Surrogate-model predictions

crystal, method, remark, work of separation [J/m²]
P6/mmm TaB2(10-11) on Im-3m Na(100), ML-r²SCAN+rVV10, -, 1.04
I41/amd Sn(110) on I41/a BaAu2O4(110), ML-r²SCAN+rVV10, this method failed a lab check: work of separation, 2.09
cubic Cu(100)/cubic CuBr(100) interface, ML-r²SCAN+rVV10, this method failed a lab check: work of separation, 1.3
orthorhombic Ta₅B₆(010)/hexagonal Ti₅Si₃(101̄1) interface, ML-r²SCAN+rVV10, -, 4.77
orthorhombic Nb₃B₄(001)/cubic CuCl(110) interface, ML-r²SCAN+rVV10, this method failed a lab check: work of separation, 2.32
tetragonal MoO₂(100)/hexagonal Nb₂AlC(0001) interface, ML-r²SCAN+rVV10, -, 3.61
hexagonal NbN(101̄1)/hexagonal SrP(101̄0) interface, ML-r²SCAN+rVV10, this method failed a lab check: work of separation, 2.4
tetragonal NbIr(110)/hexagonal Ti₃AlC₂(0001) interface, ML-r²SCAN+rVV10, -, 4.99